Surrogate-model predictions

[ML-estimated r²SCAN+rVV10] Ta₂O₅(100) (B-type pentoxide structure)–La(001) interface (remark: this method failed a lab check: a work of adhesion's change between two substrates): ideal work of separation (W_sep) = 1.89 J/m2
[ML-estimated r²SCAN+rVV10] film of P4/mbm Mo₃B₂(100) on I4̄3m Ca₄Al₆O₁₃(100) (remark: this method failed a lab check: work of separation): separation work = 1.6 J/m2
[ML-estimated r²SCAN+rVV10] film of Pm3̄m TmIn₃(110) on P6̄m2 TaN(101̄0): separation work = 1.85 J/m2
[ML-estimated r²SCAN+rVV10] film of P6₃/mmc NbSe₂(0001) on F4̄3m HoNiSb(110) (remark: this method failed a lab check: work of separation): separation work = 1.39 J/m2